ML estimates (not calculations).

We ran ML-r2SCAN meta-GGA on Fe4GeAs3(110) (P-4, no. 81) and found that its work function is 4.84 eV.
When melt-quenched amorphous W16Si10.1Ge2O72 is calculated with ML-r2SCAN with HSE06's shift (remark: a learned potential made the glass; this method failed a lab check), the predicted Tauc gap is 4.25 eV.
We ran ML-r2SCAN+rVV10 with HSE06 band edges on 1L-ZrSe2/Re (10-10) (remark: this method failed a lab check) and found that its electron barrier is 0.43 eV.
When neutral Va_Ni in Ni2AgGa (R-3m, no. 166) (Ni-rich conditions) is calculated with ML-r2SCAN meta-GGA, the formation energy is 0.71 eV.
We ran ML-r2SCAN+rVV10 on the (010) surface of LiGeTe2 (Cc) and found that its surface energy is 0.35 J/m2.
When ScGe3N5(010) (Pbca, no. 61) (from the bulk band edges) is calculated with ML-r2SCAN meta-GGA, the ionization energy is 5.68 eV.
We ran an ML model of a dielectric-dependent hybrid+SOC on the junction between PbTiO3 and SrHfxSn1−xO3 (x = 0.25), pseudomorphic on Ba0.5Pb0.5HfO3(001) (remark: this method failed a lab check) and found that its electron barrier from the first layer into the second is 1.15 eV.
We ran ML-r2SCAN meta-GGA on amorphous Ga46Mg28Ni17In9 oxide (remark: a learned potential made the glass) and found that its static dielectric constant is 11.6.
We ran ML-r2SCAN meta-GGA on Ge and Sn on each other's sites in SnGe7 (P-43m) (charge: 0) and found that its energy to exchange two nearby atoms is -0.18 eV.
When the ScNiSb (110)/MgSiAs2 (100) interface is calculated with ML-r2SCAN+rVV10 (remark: this method failed a lab check), the work of separation is 1.67 J/m².
When the Li (111)/ZrGeO4 (001) interface is calculated with ML-r2SCAN+rVV10 (remark: this method failed a lab check), the work of separation is 1.95 J/m².
We ran ML-r2SCAN meta-GGA on Ag2Sn2Si3P6 (I-42m) and found that its mean lattice thermal conductivity with one isotope of each element at 300 K by the Boltzmann equation in r2SCAN is 1.29 W/(m K).